The following values are all machine-learning estimates of the named functional's results, rather than calculations or measurements. Some random noise has been added.

For the overall binding energy for a dopant-vacancy complex of composition BSV in diamond-cubic Ge (Fd-3m) (remark: all defects neutral), the ML-predicted HSE06 value is about 2.38 eV.
Note that the ML-predicted r²SCAN interface segregation energy (referenced to the dopant inside the semiconductor, negative if the best interface site attracts it) for an extra B atom between lattice sites sitting between the Y2C film and the Si(100) surface (remark: an idealized interface) is -4.2 eV.
Our ML-predicted r²SCAN estimate of the impurity-modified work of separation for In(101) on Ni2Si(210) (Co2Si type) with Al at 0.83 monolayer coverage where the two meet (remark: not checked against measurements) is about 1.3 J m⁻².
Note on diamond-cubic Ge (Fd3̄m) containing a single Co interstitial attached to the AlV complex: interstitial binding energy (relative to the existing neutral cluster and a distant neutral interstitial, positive if bound) with ML-predicted HSE06 is 2.7 eV.
